All results below come from a machine-learned surrogate that estimates what the named method would give; none is a calculation or measurement. Some random noise has been added.

Turning to a vacancy of O next to Y on Ti's site in rutile TiO2 (P42/mnm), the estimated hybrid DFT (HSE06) association energy for neutral pair from neutral constituents (energy cost of separating the pair) amounts to 2.9 eV.
Based on estimated hybrid DFT (HSE06), the pairing energy (neutral pair from neutral constituents, energy released on pairing) for a Mg dopant on a Ti site next to a N dopant on an O site in anatase (titanium(IV) oxide) is estimated at 0.00 eV.
System: Li substituting for In adjacent to Au substituting for In in bixbyite indium oxide (Ia-3, #206); functional: estimated hybrid DFT (HSE06); binding energy Eb (neutral pair from neutral constituents, isolated defects minus complex): 1.5 eV.
Method: estimated hybrid DFT (HSE06); property: pair binding energy (neutral charge states, negative if unbound); structure: the Ga_W substitutional defect as a nearest neighbour of a single Ni adatom in monolayer WSe<sub>2</sub>; value: 3.42 eV.
Q: What is the estimated hybrid DFT (HSE06) pairing energy (positive if bound) for neutral defects for the Bi-Ru pair (Bi(La)–Ru(La)) in rhombohedral AlLaO3? A: 0.36 eV.
When the W adatom and the Pt adatom in adjacent positions in the monolayer MoS<sub>2</sub> lattice is treated with estimated hybrid DFT (HSE06), the pair stabilization energy (energy saved by combining two neutral defects into a neutral complex) is 2.0 eV.
In estimated hybrid DFT (HSE06), the E_bind (energy released on pairing) for neutral pair from neutral constituents associated with a complex of nickel at an interstitial site and bromine incorporated on the tellurium sublattice in CdTe is 0.4 eV.
For the Fe_i–W_i center in cubic cadmium(II) telluride, the E_bind for neutral pair from neutral constituents (positive means attraction) at the estimated hybrid DFT (HSE06) level of theory is 3.5 eV.
The estimated hybrid DFT (HSE06) result for the pair binding energy for neutral pair from neutral constituents (> 0 is attractive) of a fluorine–manganese defect pair (F(Te)–Mnᵢ) in CdTe is 0.8 eV.
Estimated hybrid DFT (HSE06) pair binding energy (positive means attraction) for neutral pair from neutral constituents for Auᵢ-Ptᵢ in tetragonal strontium titanate: 1.9 eV.
The table lists the estimated hybrid DFT (HSE06) binding energy (positive if they attract) (between neutral defects) for the V_Ge–Ptᵢ center in quartz-type germanium(IV) oxide as 8.72 eV.
